formula; method; remark; ideal work of separation (W_sep) [J/m^2]
Zn(0001) coating on MgTiO3(0001) (ilmenite type); ML-r²SCAN+rVV10; this method failed a lab check; 0.68
Fe(110) coating on MgSiN2(100) (β-NaFeO2 type); ML-r²SCAN+rVV10; this method failed a lab check; 2.59
Ir(001) coating on WC-ended W2C(110) (ζ-Fe2N type); ML-r²SCAN+rVV10; this method failed a lab check; 5.40
Li(110) coating on LiYF4(112) (scheelite type); ML-r²SCAN+rVV10; this method failed a lab check; 0.56
Li(110) coating on LaOBr(001) (matlockite type); ML-r²SCAN+rVV10; this method failed a lab check; 0.30
CuPd(110) on NiSi(011) (MnP structure); ML-r²SCAN+rVV10; this method failed a lab check; 3.50
Mo(110) coating on Ti2N(111) (anti-rutile type); ML-r²SCAN+rVV10; this method failed a lab check; 3.85
TiN(001) coating on ZnTiO3(0001) (ilmenite type); ML-r²SCAN+rVV10; this method failed a lab check; 1.07